Estimated by a model fitted to DFT

We ran surrogate r2SCAN on mobile interstitial W in charge state +6 in SiC [F-43m] (3C) and found that its diffusion barrier is 3.62 eV.
When substitutional oxygen on the phosphorus sublattice beside sodium on the indium site in zinc-blende InP is calculated with estimated HSE06 (remark: shallow levels aren't counted), the ε(0/-1) referenced to the valence band edge is 0.13 eV.
We ran estimated HSE06 on As on Al's site next to Ti on Al's site in α-Al2O3 and found that its binding energy (positive if they attract) (As_Al(+1) + Ti_Al(+1) → As_Al–Ti_Al(+2)) is -0.14 eV.
We ran ML-HSE06 on F at an interstitial site and the Cu_i defect side by side in wurtzite GaN and found that its energy gain upon Cu_i(+1) + F_i(-1) → Cu_i–F_i(0) is 0.92 eV.
When molybdenum substituting for hafnium next to a Cr_i interstitial in HfO2 [Pca21] is calculated with surrogate HSE06, the energy released by the reaction Mo_Hf(+2) + Cr_i(+3) → Mo_Hf–Cr_i(+5) is -0.85 eV.
When the W_Ga-O_i pair in monoclinic Ga2O3 is calculated with ML-HSE06, the binding energy of the complex formed via W_Ga(+1) + O_i(-2) → W_Ga–O_i(-1) is 1.7 eV.
When Ga at a site normally held by W adjacent to a single Se atom replacing S in 2H-WS2 is calculated with estimated HSE06, the binding energy for Ga_W(-3) + Se_S(0) → Ga_W–Se_S(-3) is -0.07 eV.
When the Fe_Zr-W_Hf pair in HfZrO4 [Pc] (an ordered alloy) is calculated with ML-HSE06, the reaction energy gain for Fe_Zr(-2) + W_Hf(0) → Fe_Zr–W_Hf(-2) is 0.14 eV.